Estimated by a model fitted to DFT

Crystal	Case	Theory	Binding energy (positive if they attract) (F_O(+1) + Cu_i(+1) → F_O–Cu_i(+2)) [eV]
m-HfO₂	F substitutional on O neighboring an interstitial Cu atom	estimated HSE06 hybrid DFT	-0.09